Estimates for ideal, clean interfaces

[ML-r2SCAN+rVV10] YSe(100) with a NiS(11-20) overlayer: interfacial work of separation = 1.9 J/m²
[ML-r2SCAN+rVV10] P213 PdGa(110) on F-43m ZnSe(110) (remark: this method failed a lab check: work of separation): interfacial work of separation = 0.9 J/m²
[ML-r2SCAN+rVV10] Im-3m Nb(110) on Imm2 SrSi6N8(110) (remark: this method failed a lab check: work of separation): interfacial work of separation = 3.7 J/m²
[ML-r2SCAN+rVV10] interface between Pt(001) and Si-ended Mo3Si(110) (remark: this method has passed no lab check, and failed one on pairs that react): interfacial work of separation = 4.7 J/m²
[ML-r2SCAN+rVV10] Pd3Sn(100) with a Ni3Sn4(001) overlayer: interfacial work of separation = 3.6 J/m²
[ML-r2SCAN+rVV10] interface between Nb(110) and BaO-ended BaSnO3(001) (remark: this method failed a lab check: a work of adhesion's change between two substrates): interfacial work of separation = 1.1 J/m²
[ML-r2SCAN+rVV10] Cr3C2(001) with a cubic La(111) overlayer: interfacial work of separation = 3.1 J/m²
[ML-r2SCAN+rVV10] Cu15Si4(110) with a V3Si(110) overlayer: interfacial work of separation = 4.7 J/m²
[ML-r2SCAN+rVV10] trigonal GeO2(10-11) with a FeSi(110) overlayer: interfacial work of separation = 1.5 J/m²
[ML-r2SCAN+rVV10] interface between Pt(001) and Ta2B(101) (remark: this method has passed no lab check, and failed one on pairs that react): interfacial work of separation = 6 J/m²
[ML-r2SCAN+rVV10] Y3TaO7(010) with a ZrW2(100) overlayer (remark: this method failed a lab check: work of separation): interfacial work of separation = 1.9 J/m²
[ML-r2SCAN+rVV10] Lu(0001) with a β-W(111) overlayer: interfacial work of separation = 4.6 J/m²
[ML-r2SCAN+rVV10] Pm-3n V3Ge(110) on I41/amd YSi2(001): interfacial work of separation = 4.6 J/m²
[ML-r2SCAN+rVV10] AgTcO4(001) with a Ba4As2O(001) overlayer: interfacial work of separation = 0.8 J/m²
[ML-r2SCAN+rVV10] Cr(100) with a WC(10-10) overlayer: interfacial work of separation = 4.7 J/m²
[ML-r2SCAN+rVV10] MgF2(110) with an AuSn4(001) overlayer (remark: this method failed a lab check: work of separation): interfacial work of separation = 0.3 J/m²
[ML-r2SCAN+rVV10] P6/mmm SrPd5(10-10) on P-3m1 TiTe2(0001): interfacial work of separation = 1.6 J/m²
[ML-r2SCAN+rVV10] interface between Sb(0001) and Li3PO4(010) (remark: this method failed a lab check: a work of adhesion's change between two substrates): interfacial work of separation = 0.3 J/m²
[ML-r2SCAN+rVV10] NiSi(001) with a Hf(10-10) overlayer: interfacial work of separation = 5.5 J/m²
[ML-r2SCAN+rVV10] HfH2(112) with a fcc Co(100) overlayer: interfacial work of separation = 3.3 J/m²
[ML-r2SCAN+rVV10] interface between Os(0001) and V2C(111) (remark: this method has passed no lab check, and failed one on pairs that react): interfacial work of separation = 4.8 J/m²
[ML-r2SCAN+rVV10] Ti3O(0001) with a Ti2GaN(0001) overlayer: interfacial work of separation = 4.8 J/m²
[ML-r2SCAN+rVV10] BeO(11-20) with a RbCaF3(100) overlayer: interfacial work of separation = 1.2 J/m²
[ML-r2SCAN+rVV10] Fe(110) on C(111) (diamond structure) (remark: this method failed its lab check): interfacial work of separation = 2.5 J/m²